| formula | space group | case | theory | result |
|---|---|---|---|---|
| Sr4MgSn2SbPd2 | P-6m2 | (21-30) surface | ML-RPBE | RPBE adsorption energy of OH -1.51 eV |
| NbHfSi | Pnma | (112)-oriented surface | an ML model of the study of adsorption in HSE06 (starting from r2SCAN's structures) | S adsorption energy (HSE06) -3.42 eV |
| GaZn2Sr2 | C2/m | (001)-oriented surface | an ML model of the study of adsorption in HSE06 (starting from r2SCAN's structures) | H adsorption energy (HSE06) -0.44 eV |
| V3Ta3C | Fd-3m | (100)-oriented surface | ML-r2SCAN | r²SCAN adsorption energy of H2O -1.20 eV |
| Si2Ge4B6O21 | P21 | (100) surface | an ML model of the study of adsorption in HSE06 (starting from r2SCAN+rVV10's structures) | H adsorption energy (HSE06) -0.10 eV |
| Pt5PdCoTi3 | Cmmm | (110)-oriented surface | ML-r2SCAN | r²SCAN adsorption energy of CH3 0.10 eV |
| FeMnSi | P-62m | (21-30)-oriented surface | ML-RPBE | RPBE adsorption energy of HCOO -1.73 eV |
| ScTiCr4 | F-43m | (100) surface | ML-RPBE | RPBE adsorption energy of OH -2.13 eV |
| AuCu4Tb | F-43m | (100)-oriented surface | an ML model of the study of adsorption in HSE06+D4 (starting from r2SCAN's structures) | adsorption energy of sulfur from HSE06 with the D4 dispersion correction -2.77 eV |
| Zr4PSe5 | C2/m | (100) surface | ML-RPBE | ΔE_N (RPBE) 0.67 eV |
| Ti2AuC | P4/nmm | (101) surface | an ML model of the study of adsorption in HSE06+D4 (starting from r2SCAN+rVV10's structures) | adsorption energy of sulfur from HSE06 with the D4 dispersion correction -3.22 eV |
| Cu2Sr3Se5 | Immm | (001)-oriented surface | an ML model of the study of adsorption in HSE06+D4 (starting from r2SCAN's structures) | ΔE_ads(OH) at the HSE06-D4 level 0.75 eV |